Machine-learning estimates, not calculations

Formula  System  Method  Binding energy for Ca_In(-1) + W_In(+3) → Ca_In–W_In(+2) [eV]
bixbyite In2O3  W-on-In substitution paired with one Ca atom in place of a host In atom at nearest-neighbour distance  ML-HSE06  1.35